# Properties predicted by machine learning for possibly hypothetical materials (not calculations)

In (101) on a Ga₂O₃ (01−12) (corundum type) substrate
functional: ML-r2SCAN+rVV10 with HSE06 band edges
barrier height Φ_Bn: 0.91 eV